Estimates only: a machine-learned model predicted what each named method would give, and no value below is a calculation or measurement. Some random noise has been added.

Method: ML-predicted DFT-HSE06; property: binding energy (positive if they attract) (between neutral defects); structure: Co on Si's site next to Mo on Si's site in diamond cubic Si (Fd-3m); value: about 1.5 eV.
With exchange and correlation described by ML-predicted DFT-HSE06, the binding energy E_b (neutral defects, positive means attraction) for niobium at the silicon position neighboring tin at the silicon position (Nb_Si–Sn_Si) in zinc blende Si0.5Ge0.5 (modeled as an ordered alloy) is 0.5 eV.
ML-predicted DFT-HSE06 predicts the interstitial detachment energy (cost of moving the added interstitial far from the cluster, all species neutral) for the defect in diamond cubic elemental silicon made by adding interstitial Li to the dopant-decorated vacancy ZnV to be about 1.52 eV.
Entry for a cluster of one Te and three Sn substituted next to a vacancy in diamond-cubic Ge (Fd$\bar{3}$m): ML-predicted DFT-HSE06 overall cluster binding energy (all species neutral, positive when more stable than the fully separated parts) = 4.17 eV.
For an interstitial Ni atom neighboring an interstitial S atom in cubic yttrium oxide, ML-predicted DFT-HSE06 gives the association energy for neutral defects (> 0 is attractive) as about 4.3 eV.
The ML-predicted DFT-r2SCAN data give the minimum segregation energy (interface minus semiconductor interior, at the most favourable site) for the Ru_i defect at the interface that Si(001) forms with Zr2Ag (remark: an idealized interface) as -2.45 eV.
Estimated full dissociation energy (cost of separating the cluster into a vacancy and individual dopants, all neutral) for the Be2Zn2V cluster in Si (ML-predicted DFT-HSE06): 6.1 eV.
For the complex binding energy (neutral defects, positive if bound) of the Zn_{Si}-Pd_{Si} associate in zinc-blende SiGe (F-43m, No. 216, ordered arrangement of the alloy atoms), ML-predicted DFT-HSE06 yields about 0.4 eV.
If ML-predicted DFT-r2SCAN is used for Ru on Si(111) with a substitutional Zn atom at the interface (remark: an idealized interface), the resulting interfacial segregation energy is -1.6 eV.
The predicted segregation energy for an interstitial Ta atom at the interface that Si(111) forms with Mo (bcc) (remark: an idealized interface), using ML-predicted DFT-r2SCAN, is about -3.0 eV.
Applied to Te on Si's site next to interstitial B in diamond cubic Si (Fd-3m), ML-predicted DFT-HSE06 gives the E_bind for neutral pair from neutral constituents (> 0 is attractive) as 0.9 eV.
The predicted work of separation for rutile-type IrO2(101) covered first with 3.1e14 atoms/cm² of Cl and then with Cu3Au(111) (remark: not checked against measurements), using ML-predicted DFT-r2SCAN, is 0.7 J m⁻².
The interfacial work of separation (both surfaces relaxed, impurity retained by the one that binds it more strongly) that ML-predicted r2SCAN+rVV10 assigns to Co(0001) on In2O3(01-12) (corundum type) with O at 0.17 monolayer coverage between them (remark: this method failed a lab check: a work of adhesion's change between two substrates) is about 1.5 J m⁻².
The short answer is that the ML-predicted DFT-HSE06 binding energy (positive if they attract) (between neutral defects) for strontium on a lattice site next to chlorine on a lattice site in Ge is 2.9 eV.
Modelling the S interstitial in the interfacial region of TiB/Si(110) (remark: an idealized interface) with ML-predicted DFT-r2SCAN, one finds that the dopant segregation energy is -2.43 eV.
